## RbLa(SeO3)Cl2 (space group P-1), (011) surface, from the bulk band edges
ML-HSE06 results
electron affinity χ: 1.95 eV

## RbCr3O5 (space group C2/m), (10-1) surface, from the bulk band edges
ML-r2SCAN results
electron affinity χ: 1.55 eV

## iron(II) tantalate (FeTa2O6) (space group P-1), (110) surface, from the bulk band edges
ML-HSE06 results
electron affinity χ: 3.54 eV

## silver phosphide (Ag3P) (space group P6_3/mmc), (10-10) surface, from the bulk band edges
ML-r2SCAN results
electron affinity χ: 4.47 eV

## Al2SiO5 (space group Pnnm), (120) surface, from the bulk band edges
ML-r2SCAN results
electron affinity χ: 3.09 eV

## Sr3NiTa2O9 (space group P-3m1), (0001) surface, from the bulk band edges
ML-r2SCAN+U results
electron affinity χ: 0.91 eV

## RaSn2O3 (space group C2/c), (111) surface, from the bulk band edges
ML-r2SCAN results
electron affinity χ: 2.40 eV

## Ca2LaSiO6 (space group Pc), (10-1) surface, from the bulk band edges
ML-HSE06 results
electron affinity χ: 4.07 eV

## MgHfN2 (space group P3m1), (11-20) surface, from the bulk band edges
ML-HSE06 results
electron affinity χ: 1.45 eV

## Li2MnF6 (space group Fm-3m), (110) surface, from the bulk band edges
ML-r2SCAN+U results
electron affinity χ: 6.33 eV

## NiSn(BO3)2 (space group R-3), (10-14) surface, from the bulk band edges
ML-r2SCAN results
electron affinity χ: 3.88 eV

## Ni3TiO5 (space group P6_3/mmc), (0001) surface, from the bulk band edges
ML-r2SCAN+U results
electron affinity χ: 3.36 eV